Machine-learning estimates for possibly hypothetical materials (not calculations):

We ran ML-r²SCAN+rVV10 with HSE06 band edges on the MgSe (100)/monoclinic Ga2O3 (100) heterojunction and found that its valence-band offset (MgSe minus Ga2O3) is 2.73 eV.